Rough figures, taken from calculations and perturbed at random

Within approximate hybrid DFT (HSE06), Sn substituting for Ga adjacent to Be substituting for Ga (Sn_{Ga}–Be_{Ga}) in zinc-blende AsGa in F-43m is found to have a binding energy of the complex (EF at the CBM, positive if bound) of 0.54 eV.

Within approximate hybrid DFT (HSE06), a vacant O site adjacent to Hf substituting for In (Va_{O}–Hf_{In}) in GaInO4Zn in P2/m (an ordered alloy) is found to have a binding energy of the complex (EF at the CBM, positive if bound) of -0.6 eV.

Within approximate hybrid DFT (HSE06), H in an interstitial position adjacent to N substituting for O (H_{i}–N_{O}) in rock-salt MgO (remark: N_O–H_i(+4) may not be converged) is found to have a (+4/+1) level relative to the valence band maximum of 0.24 eV.

Within approximate hybrid DFT (HSE06), Hf substituting for Ga adjacent to C substituting for O (Hf_{Ga}–C_{O}) in monoclinic Ga2O3 (remark: the host may rearrange around C_O–Hf_Ga(+3); the host may rearrange around C_O(+2)) is found to have a binding energy of the complex (C_{O}^{••} + Hf_{Ga}^{•} → (C_{O}-Hf_{Ga})^{•••}, positive if bound) of -1.38 eV.

N migration by the interstitial mechanism in ZrO2 in P42/nmc (tetragonal, charge -3) was studied in approximate DFT (r2SCAN) (remark: With this defect the whole of the smaller supercell can distort from the tetragonal structure, and fall in r2SCAN by 1.6 eV; The lowest form's or the saddle's largest moves, in the smaller cell and then in HSE06, add up to over 0.8 Å, so HSE06's value is less sure), where its migration barrier for 3D diffusion equals 1.48 eV.

Ga migration by the interstitial mechanism in InP in F-43m (zinc-blende, charge +1) was studied in approximate hybrid DFT (HSE06), where its migration barrier for 3D diffusion equals 1.21 eV.

Within approximate hybrid DFT (HSE06), C on O's site next to Nb on Hf's site in monoclinic HfO2 in P21/c is found to have a binding energy of the complex (C_{O}^{•} + Nb_{Hf}^{•} → (C_{O}-Nb_{Hf})^{••}, positive if bound) of 0.97 eV.

Within approximate hybrid DFT (HSE06), diffusion of the B_{Al}-Va_{Al} complex in zinc-blende AlAs in F-43m (q=-3) (remark: The lowest form's or the saddle's largest moves, in the smaller cell and then in HSE06, add up to over 0.8 Å, so HSE06's value is less sure) is found to have a migration barrier for 3D diffusion of 3.02 eV.

Mg_{i} migration in bixbyite O3Y2 in Ia-3 (q=+2) was studied in approximate DFT (r2SCAN), where its migration barrier for 3D diffusion equals 0.63 eV.

Within approximate hybrid DFT (HSE06), Ge substituting for Ga adjacent to As substituting for N (Ge_{Ga}–As_{N}) in wurtzite GaN is found to have a binding energy of the complex (As_{N}^{×} + Ge_{Ga}^{•} → (As_{N}-Ge_{Ga})^{•}, positive if bound) of 0.23 eV.

Si substituting for Ge adjacent to F substituting for O (Si_{Ge}–F_{O}) in quartz-type GeO2 was studied in approximate hybrid DFT (HSE06), where its binding energy of the complex (EF at midgap, positive if bound) equals 0.1 eV.

Within approximate hybrid DFT (HSE06), H in an interstitial position adjacent to F substituting for O (H_{i}–F_{O}) in sapphire (Al2O3) is found to have a (+2/0) level relative to the valence band maximum of 5.49 eV.

Within approximate hybrid DFT (HSE06), Ta substituting for Hf adjacent to N substituting for O (Ta_{Hf}–N_{O}) in ordered Hf0.5Zr0.5O2 in Pc (an ordered alloy) (remark: some electrons of N_O–Ta_Hf(-4) may be the host's own; some electrons of Ta_Hf(-3) may be the host's own) is found to have a binding energy of the complex (N_{O}′ + Ta_{Hf}′′′ → (N_{O}-Ta_{Hf})′′′′, positive if bound) of 0.27 eV.

Within approximate hybrid DFT (HSE06), Hf substituting for Si adjacent to Al substituting for Si (Hf_{Si}–Al_{Si}) in quartz (O2Si) in P3_221 is found to have a binding energy of the complex (Al_{Si}′ + Hf_{Si}^{×} → (Al_{Si}-Hf_{Si})′, positive if bound) of 0.2 eV.

Mg on Si's site next to Ti on Si's site in 4H-SiC in P63mc was studied in approximate hybrid DFT (HSE06), where its (0/-1) level relative to the valence band maximum equals 1.48 eV.

Within approximate hybrid DFT (HSE06), Zr substituting for Al adjacent to Ti substituting for Al (Zr_{Al}–Ti_{Al}) in wurtzite AlN is found to have a binding energy of the complex (Ti_{Al}^{×} + Zr_{Al}^{•} → (Ti_{Al}-Zr_{Al})^{•}, positive if bound) of 0.46 eV.

N on O's site next to a vacancy of O in cubic Sc2O3 in Ia-3 was studied in approximate hybrid DFT (HSE06), where its binding energy of the complex (neutral pair from neutral constituents, positive if bound) equals 2.81 eV.

Diffusion of the Ge_{Si}-Va_{Si} complex in diamond-cubic Si in Fd-3m (q=0) was studied in approximate DFT (r2SCAN), where its migration barrier for 3D diffusion equals 0.35 eV.

Within approximate DFT (r2SCAN), O_{i} migration in orthorhombic NiSi in Pnma is found to have an Em along [0 1 0] of 0.72 eV.

Within approximate hybrid DFT (HSE06), N on P's site next to Si on Ga's site in zinc-blende GaP in F-43m is found to have a binding energy of the complex (N_{P}^{×} + Si_{Ga}^{•} → (N_{P}-Si_{Ga})^{•}, positive if bound) of 0.15 eV.

Within approximate hybrid DFT (HSE06), vanadium migration by the interstitial mechanism in LiTaO3 in R3c (rhombohedral, charge +5) (remark: The lowest form's or the saddle's largest moves, in the smaller cell and then in HSE06, add up to over 0.8 Å, so HSE06's value is less sure) is found to have a migration barrier for 3D diffusion of 2.63 eV.